# Neural-network predictions for materials that may not exist (not calculations)

Crystal, Space group, System, Method, Result
strontium silver scandium selenide SrAgScSe3, "P21/c, No. 14", evaluated at temperature T = 300 K, ML-r2SCAN+rVV10, phonon thermal conductivity parallel to c 0.89 W/(m K)
Tl2AsBr5, "I4mm, No. 107", -, ML-HSE06 hybrid DFT, estimated minimum direct energy gap 3.22 eV
"monoclinic ZrO2 (110) on an orthorhombic Sr2SnS4 (100) substrate, fit 2", -, -, ML-r2SCAN+rVV10 with HSE06 band edges, CBO (ZrO2 − Sr2SnS4) 0.83 eV
BaGeCr2O8, "P1, No. 1", -, ML-r2SCAN+U shifted to the HSE06 gap, birefringence value (Δn) at λ = 589 nm 0.240
lithium barium rhenium hydride LiBa2ReH6, "Fm-3m, No. 225", -, ML-r2SCAN meta-GGA, E(VB) − E(VB−1) 0.005 eV
rhodium bromide RhBr3, "C2/m, No. 12", evaluated at temperature T = 300 K, ML-r2SCAN+rVV10, lattice component of thermal diffusivity 3.84 mm²/s
Ca2Co2SiC, "Immm, No. 71", -, ML-r2SCAN meta-GGA, reflection dip wavelength λ_dip 545 nm
sodium thallium cerium bromide NaTl2CeBr6, "P21/c, No. 14", -, ML-r2SCAN+rVV10, atomisation energy per atom 3.52 eV/atom
Zr3O3N2, "I41/acd, No. 142", -, ML-r2SCAN meta-GGA, electronic zero-frequency reflectivity R(0) 0.159
Sc3RhZn8 intermetallic, "R3m, No. 160", -, ML-r2SCAN meta-GGA, interband ε2 at 0.75 eV 52
ZrNi7 intermetallic, "P4/mbm, No. 127", -, ML-r2SCAN meta-GGA, mean imaginary dielectric constant ε₂ due to interband transitions at wavelengths of 800 to 2500 nm 53.6
Ca6N2Sn3, "I4/mmm, No. 139", -, ML-r2SCAN+rVV10, "vF,rms 4.24 ×10⁵ m/s"